Surrogate-model predictions

[ML-HSE06] quartz (SiO2) in P3221, pair made of fluorine in an interstitial position and rhenium on the silicon site (F_i–Re_Si) (remark: shallow levels aren't counted): transition level above valence band (+1/0) = 2.63 eV
[ML-estimated HSE06] Si2N2O in Cmc21, interstitial Co next to interstitial H (remark: shallow levels aren't counted): transition level above valence band (+3/+2) = 0.3 eV
[surrogate r2SCAN] zincblende ZnTe, migration of the helium interstitial, charge state 0: migration barrier = 0.66 eV
[surrogate HSE06] monoclinic HfO2 in P21/c, Ba on Hf's site next to interstitial N: binding energy (positive if they attract) (Ba_Hf(-1) + N_i(+2) → Ba_Hf–N_i(+1)) = 1.99 eV